Estimated by a model fitted to DFT

trigonal Zr5Te6 (10-10) on top of fluorite-type HgF2 (111); ML-r2SCAN+rVV10 (remark: this method failed a lab check: work of separation); interface separation energy: 2.56 J/m^2